Estimates, from a fitted model

compound | ML-estimated Debye θ [K]
Co7Zr3 | 363
Ba₀.₉₅Ca₀.₀₅GaGe | 256
Ru₂AsO₅ | 422
Cu0.1Pd0.9 | 287
NiTe₄ | 199
LaCoNi₂O₅ | 426
Ho₃Co₂.₉Al₁.₁ | 259
Cs3SbTe3 | 105